Formula, Symmetry, System, Method, Remark, Result
CdBi2RhO6, "R3, #146", at 300 K, ML-DFT (r2SCAN), -, k_L (no isotope scattering) 2.5 W/(m K)
Sr12Al7RhO24, "P1, #1", -, ML-DFT (r2SCAN), without LO-TO splitting, ω_max(Γ) 873 cm⁻¹